Estimates for ideal, clean interfaces

When A15 Nb3Au(100) grown on monoclinic HfZrO4(001) [ferroelectric hafnia (100)] is calculated with estimated r2SCAN+rVV10 (remark: this method failed a lab check: work of separation), the work of separation is 2.7 J/m².